Estimates for ideal, clean interfaces

| Formula | Theory | Remark | Work of separation [J/m²] |
|---|---|---|---|
| β-W(110) deposited on GaF3(10-14) | ML-predicted r²SCAN+rVV10 | this method failed a lab check: work of separation | 2.1 |
| I41md TaAs(001) on Pn-3m SiC2N4(100) | ML-predicted r²SCAN+rVV10 | this method failed a lab check: work of separation | 2.6 |
| I4/mmm ZrAl3(101) on R-3m CuAlO2(01-12) | ML-predicted r²SCAN+rVV10 | this method failed a lab check: work of separation | 1.3 |
| PdCoO2(0001) deposited on hexagonal C(0001) | ML-predicted r²SCAN+rVV10 | - | 1.4 |
| Lu(10-11) deposited on K3Sb(0001) | ML-predicted r²SCAN+rVV10 | this method failed a lab check: work of separation | 0.7 |
| Pd3Sn(111) deposited on NbIr3(110) | ML-predicted r²SCAN+rVV10 | - | 3.8 |
| Ti3Al(20-21) deposited on Ti5Al2C3(0001) | ML-predicted r²SCAN+rVV10 | - | 4.2 |
| VH2(111) deposited on MgBe2N2(0001) | ML-predicted r²SCAN+rVV10 | this method failed a lab check: work of separation | 2.2 |
| Nb5Si3(110) deposited on tetragonal MoO2(100) | ML-predicted r²SCAN+rVV10 | - | 2.7 |
| Hf(10-10) deposited on SrS(100) | ML-predicted r²SCAN+rVV10 | this method failed a lab check: work of separation | 1.3 |
| Pt(111) deposited on Cs2TeCl6(111) | ML-predicted r²SCAN+rVV10 | this method failed a lab check: work of separation | 0.5 |
| Be(0001) deposited on Ti-terminated PbTiO3(100) | ML-predicted r²SCAN+rVV10 | this method failed a lab check: a work of adhesion's change between two substrates | 1.2 |
| MoSi2(110) deposited on BeF2(10-10) | ML-predicted r²SCAN+rVV10 | this method failed a lab check: work of separation | 0.6 |
| Cr2AlC(0001) deposited on MgTiO3(01-12) | ML-predicted r²SCAN+rVV10 | this method failed a lab check: work of separation | 2.2 |
| Pm-3m Ni3Ge(110) on Pbca HfO2(010) | ML-predicted r²SCAN+rVV10 | this method failed a lab check: work of separation | 2 |
| I-42d AgGaTe2(110) on Fm-3m SnF3(110) | ML-predicted r²SCAN+rVV10 | - | 0.4 |
| Ag3PS4(100) deposited on CaO(100) | ML-predicted r²SCAN+rVV10 | - | 0.7 |
| Mo2N(100) deposited on Yb(110) | ML-predicted r²SCAN+rVV10 | - | 2 |
| TaIr3(111) deposited on CaMg2N2(0001) | ML-predicted r²SCAN+rVV10 | this method failed a lab check: work of separation | 2 |
| YPd3(110) deposited on Ru(0001) | ML-predicted r²SCAN+rVV10 | - | 3.6 |
| KO(010) deposited on CdZnTe2(100) [zincblende (110)] | ML-predicted r²SCAN+rVV10 | - | 0.3 |
| Mo5Si3(101) deposited on Hf3Si2(110) | ML-predicted r²SCAN+rVV10 | - | 4.8 |
| SrPd2(100) deposited on MoSi2(110) | ML-predicted r²SCAN+rVV10 | - | 2.7 |
| TiTe2(0001) deposited on Nb5B6(010) | ML-predicted r²SCAN+rVV10 | - | 2.1 |